Slide 4: B₆Bi at a glance
ML-estimated modulus of elasticity: 240 GPa
Slide 4: Ni23P6 at a glance
ML-estimated modulus of elasticity: 190 GPa